Properties predicted by machine learning for real and hypothetical materials (not simulated directly):

SrSnO3 (space group Cmcm, no. 63), point defect V_Sn^{0}, under tin-rich conditions by ML-r2SCAN → change in total magnetic moment 0.00 μ_B
Zr2U3O9 (space group I23, no. 197), point defect V_O^{0}, under oxygen-rich conditions by ML-r2SCAN → change in total magnetic moment 0.28 μ_B